Estimates, from a fitted model

Columns: ML-estimated band gap [eV]; ML-estimated room-temperature thermal conductivity [W/(m K)]; ML-estimated highest optical phonon frequency [cm⁻¹]; ML-estimated volume per atom [Å^3]; ML-estimated relative permittivity
F34Mg11Sr6 | 10.9 3.54 523 13.2 6.6
CsRb8ScGe7O20 | 4.9 1.37 878 18.0 7.7
K4HgP1.9As0.1 | 1.4 1.28 349 36 8.7
CuIrO2 | 1.9 14.8 703 12.0 9.9
Rb4Hg2Sb2Se7 | 2.0 0.437 245 33 12.4
Sb2S1.9Se1.1 | 1.4 1.12 295 25 83
Rb2ZnPb3Se8 | 1.3 0.473 244 31 16.5
CuGa0.72Cr0.28O2 (No. 166) | 2.7 3.88 750 11.2 9.5
C2.76Sn0.24N4 | 3.9 5.8 2569 15.3 5.8
LiTa3Bi4O11.9S0.1 | 3.4 1.24 851 13.7 86
CsAlTe3O8 | 4.1 1.22 847 17.1 13.7
Zr3Sc4O12 | 5.2 3.35 777 11.7 23.9
La3GaCuS7 | 2.5 1.13 412 23 14.6
Hf2PdS6 | 1.2 12.8 364 21 18.8
Nd2Ti2CuO8 | 2.3 2.12 772 12.1 27.5
TlAgTe0.3Se1.7 | 0.80 0.267 196 26 28.3